A machine-learned model estimated all of the following values to approximate the stated functional; they are not calculations or measurements. Some random noise has been added.

Density functional theory with ML-predicted DFT-HSE06 puts the E_bind (neutral pair from neutral constituents, positive = bound) for the (Bi_{O} + S_{O}) complex in monoclinic Ga₂O₃ at -0.8 eV.
The association energy (neutral pair from neutral constituents, > 0 is attractive) that ML-predicted DFT-HSE06 assigns to the Ti–vacancy complex (Tiᵢ–V_{O}) in rutile GeO₂ (P4₂/mnm) is about 1.8 eV.
Based on ML-predicted DFT-HSE06, the binding energy (positive if they attract) (between neutral defects) for the complex formed by a substitutional Ru atom and a substitutional Ga atom in diamond (C) is estimated at 0.18 eV.
For the E$_{bind}$ for neutral defects (positive = bound) for a calcium–cadmium defect pair ($\mathrm{Ca_{Zn}}$–$\mathrm{Cd_{Zn}}$) in wurtzite ZnO (P6$_3$mc), the ML-predicted DFT-HSE06 value is 0.4 eV.
With the ML-predicted DFT-HSE06 functional, the pairing energy for neutral pair from neutral constituents (positive = bound) for a V$_{\mathrm{Ti}}$-Ru$_{\mathrm{Sr}}$ pair in tetragonal SrTiO$_{3}$ (I4/mcm, tetragonal) works out to 4.1 eV.
Density functional theory with ML-predicted DFT-HSE06 puts the binding energy Eb (neutral defects, isolated defects minus complex) for the carbon-scandium pair (Cᵢ–Scᵢ) in β-silicon nitride (P6₃/m) at 3.0 eV.
ML-predicted DFT-HSE06 binding energy (positive if they attract) (between neutral defects) for Cl$_{\mathrm{i}}$–H$_{\mathrm{i}}$ in sinoite (disilicon dinitride oxide): 4.14 eV.
For the Y_Zr–C_O center in ordered Hf0.5Zr0.5O2 (Pc, monoclinic, ordered alloy), the binding energy Eb for neutral pair from neutral constituents (positive means attraction) at the ML-predicted DFT-HSE06 level of theory is about 0.9 eV.
This section concerns Ag_i-Cl_i in BN (F-43m, no. 216), whose binding energy (positive if bound) for neutral defects in ML-predicted DFT-HSE06 is 3.34 eV.
The ML-predicted DFT-HSE06 result for the binding energy of the complex (positive = bound) for neutral pair from neutral constituents of an Au–Li defect pair (AuMo–LiMo) in 2H-molybdenum disulphide (P63/mmc) is 0.50 eV.
Here the association energy (isolated defects minus complex) for neutral defects for Sb on As's site next to interstitial H in cubic BAs (F-43m) is given by ML-predicted DFT-HSE06 as 0.2 eV.
For the (Fᵢ–Sb_O) defect complex in sinoite (Si₂N₂O), the ML-predicted DFT-HSE06 association energy (neutral pair from neutral constituents, energy cost of separating the pair) is about 2.10 eV.
According to ML-predicted DFT-HSE06, the pair binding energy (neutral defects, positive = bound) for Bi on Ca's site next to Hf on Ca's site in CaF2 (Fm-3m) equals 0.13 eV.
